- C3TeTi4 (No. 115): ML-DFT (r2SCAN) formation energy from the elements -0.80 eV atom⁻¹
- Nb3Co2 (P4/mmm): ML-DFT (r2SCAN) predicted electronic band gap 0.00 eV
- CsLa2ReO6 (P21/c): ML-DFT (r2SCAN) compression modulus 75 GPa
- 1L-h-BN/NiTe2 interface: ML-r2SCAN+rVV10 Wad (unrelaxed) 0.25 J/m^2
- AgSc(110) slab (No. 221): ML-RPBE RPBE-calculated carbon adsorption energy ΔE_C* 1.62 eV
- Ni4PdSn8Zn (No. 1): ML-r2SCAN+rVV10 G-modulus 42.4 GPa
- bcc Mo, Y in dilute solid solution: ML-DFT (r2SCAN) E_sol relative to the pure solute element 1.68 eV
- amorphous Ge-Te-Se-Si (30 at.% Te, 18 at.% Se and 9 at.% Si, balance Ge): ML-r2SCAN+D3 (remark: a learned potential made the glass) formation energy per atom 0.00 eV atom⁻¹
- Sc4GaTiN2 (P-6m2): ML-DFT (r2SCAN) formation energy from the elements -1.20 eV atom⁻¹
- Pt (111)/La2SiO5 (−101) stack: ML-r2SCAN+rVV10 (remark: this method failed a lab check) work of separation (WoS) 1.14 J/m^2
- amorphous As77Y14Al9 oxide: ML-DFT (r2SCAN) (remark: a learned potential made the glass) predicted band gap Eg including band-tail states 3.49 eV
- EuSi2/α-Ga2O3 (0001): ML-r2SCAN with HSE06 band edges (remark: this method failed a lab check) electron barrier height 0.12 eV
- BCuO2 (No. 122), interstitial hydrogen: ML-r2SCAN with HSE06 band edges (remark: further charges may be stable) ε(0/-) − Ev 2.17 eV
- monolayer MoSSe (Se side down) on Hf(0001): ML-r2SCAN+rVV10 Wad (unrelaxed) 2.12 J/m^2
- Bi2O8SSi (No. 82): ML-r2SCAN+rVV10 electron effective mass m* 0.88 m_0
- Al2O5Ti (No. 10): ML-DFT (r2SCAN) predicted electronic band gap 2.98 eV